Values estimated by a neural network for known or invented materials:

Q: What does ML-r2SCAN with HSE06 band edges give for the Si (001)–Rh$_{3}$Se$_{8}$ interface, with segregated B (remark: this method failed a lab check)?
A: The electron barrier is 0.47 eV.

Task: estimate the ML-r2SCAN with HSE06 band edges result for the AlGaN$_{2}$ (0001)–HfC interface (remark: this method failed a lab check).
Answer: electron barrier 2.05 eV

Q: What does ML-r2SCAN with HSE06 band edges give for the SiGe (110)–Cu$_{2}$Sb interface (remark: this method failed a lab check)?
A: The electron barrier is 0.73 eV.

Task: estimate the ML-r2SCAN with HSE06 band edges result for the InGaP$_{2}$ (001)–Rh$_{2}$Sn interface (remark: this method failed a lab check).
Answer: electron barrier 0.90 eV

Task: estimate the ML-r2SCAN with HSE06 band edges result for the GaAs (110)–TiZn$_{2}$ interface (remark: this method failed a lab check).
Answer: electron barrier 0.46 eV

Task: estimate the ML-r2SCAN with HSE06 band edges result for the Si (001)–YIr$_{2}$ interface, with segregated Ca (remark: this method failed a lab check).
Answer: electron barrier 0.42 eV

Task: estimate the ML-r2SCAN with HSE06 band edges result for the AlGaN$_{2}$ (10$\bar{1}$0)–ScAg$_{4}$ interface (remark: this method failed a lab check).
Answer: electron barrier 1.49 eV

Task: estimate the ML-r2SCAN with HSE06 band edges result for the CdZnTe$_{2}$ (001)–YZn interface (remark: this method failed a lab check).
Answer: electron barrier 0.35 eV

Task: estimate the ML-r2SCAN with HSE06 band edges result for the AlGaN$_{2}$ (000$\bar{1}$)–Pd$_{2}$As interface (remark: this method failed a lab check).
Answer: electron barrier 2.99 eV

Q: What does ML-r2SCAN with HSE06 band edges give for the H-terminated diamond (001)–Zr$_{5}$Ge$_{3}$ interface (remark: this method failed a lab check)?
A: The electron barrier is 4.71 eV.

Q: What does ML-r2SCAN with HSE06 band edges give for the N-terminated diamond (001)–MoNi$_{3}$ interface (remark: this method failed a lab check)?
A: The electron barrier is 3.29 eV.

Q: What does ML-r2SCAN with HSE06 band edges give for the Si (110)–Hf$_{5}$Ga$_{3}$ interface, with segregated Ba (remark: this method failed a lab check)?
A: The electron barrier is 0.33 eV.

Task: estimate the ML-r2SCAN with HSE06 band edges result for the c-BN (110)–PtSn$_{2}$ interface (remark: this method failed a lab check).
Answer: electron barrier 2.21 eV

Q: What does ML-r2SCAN with HSE06 band edges give for the 4H-SiC (000$\bar{1}$)–Sc$_{3}$RuC$_{4}$ interface (remark: this method failed a lab check)?
A: The electron barrier is 1.11 eV.

Q: What does ML-r2SCAN with HSE06 band edges give for the InAs (110)–Au$_{2}$Bi interface (remark: this method failed a lab check)?
A: The electron barrier is -0.28 eV.

Q: What does ML-r2SCAN with HSE06 band edges give for the AlGaN$_{2}$ (10$\bar{1}$0)–FePt interface (remark: this method failed a lab check)?
A: The electron barrier is 2.15 eV.

Task: estimate the ML-r2SCAN with HSE06 band edges result for VB on Ge(110) (remark: this method failed a lab check).
Answer: electron barrier 0.51 eV

Task: estimate the ML-r2SCAN with HSE06 band edges result for the Ga$_{2}$AsSb (110)–LaPt$_{2}$ interface (remark: this method failed a lab check).
Answer: electron barrier 0.11 eV

Q: What does ML-r2SCAN with HSE06 band edges give for the ZnO (10$\bar{1}$0)–Ni$_{2}$In$_{3}$ interface (remark: this method failed a lab check)?
A: The electron barrier is 0.07 eV.

Q: What does ML-r2SCAN with HSE06 band edges give for the ZnO (0001)–NbGa$_{3}$ interface (remark: this method failed a lab check)?
A: The electron barrier is -0.01 eV.

Task: estimate the ML-r2SCAN with HSE06 band edges result for the GaN (0001)–Hf$_{5}$Ge$_{3}$ interface (remark: this method failed a lab check).
Answer: electron barrier 0.42 eV

Task: estimate the ML-r2SCAN with HSE06 band edges result for the BP (110)–Zr interface (remark: this method failed a lab check).
Answer: electron barrier 1.16 eV

Task: estimate the ML-r2SCAN with HSE06 band edges result for the Ga$_{2}$AsP (001)–VRh$_{3}$ interface (remark: this method failed a lab check).
Answer: electron barrier 1.05 eV

Task: estimate the ML-r2SCAN with HSE06 band edges result for the InGaP$_{2}$ (110)–Cr$_{3}$Ge interface (remark: this method failed a lab check).
Answer: electron barrier 0.77 eV

Task: estimate the ML-r2SCAN with HSE06 band edges result for MgB2 on AlGaAs2(110) (remark: this method failed a lab check).
Answer: electron barrier 0.79 eV

Task: estimate the ML-r2SCAN with HSE06 band edges result for the Si (110)–ZrN interface (remark: this method failed a lab check).
Answer: electron barrier 0.47 eV

Q: What does ML-r2SCAN with HSE06 band edges give for the AlSb (001)–Hf$_{2}$Si interface (remark: this method failed a lab check)?
A: The electron barrier is 0.96 eV.

Task: estimate the ML-r2SCAN with HSE06 band edges result for YRh5 on β-Ga2O3(100) (remark: this method failed a lab check).
Answer: electron barrier 0.33 eV

Q: What does ML-r2SCAN with HSE06 band edges give for the AlGaN$_{2}$ (000$\bar{1}$)–NbTe$_{2}$ interface (remark: this method failed a lab check)?
A: The electron barrier is 2.40 eV.

Q: What does ML-r2SCAN with HSE06 band edges give for the ZnSe (110)–CrB interface (remark: this method failed a lab check)?
A: The electron barrier is 0.71 eV.

Task: estimate the ML-r2SCAN with HSE06 band edges result for the GaAs (110)–NbH$_{2}$ interface (remark: this method failed a lab check).
Answer: electron barrier 0.48 eV

Task: estimate the ML-r2SCAN with HSE06 band edges result for the SiGe (110)–PdCoO$_{2}$ interface (remark: this method failed a lab check).
Answer: electron barrier 0.39 eV